Compound	Symmetry	Method	Remark	Result
Sc₉Rh₃O₂	P-3m1	ML-r2SCAN, quasi-harmonic to first order	-	mean linear thermal expansion coefficient at 300 K from r2SCAN 11 ppm/K
amorphous Sb61Te39	-	ML-r2SCAN with HSE06's shift	a learned potential made the glass; this method failed a lab check	estimated Tauc-plot optical bandgap 0.3 eV